# Learned estimates of DFT results for materials that may not exist (not simulated directly)

We ran ML-r²SCAN+rVV10 on V (110) on a MgCO3 (10−14) (calcite type) substrate (remark: this method failed a lab check) and found that its work of separation is 1.1 J/m².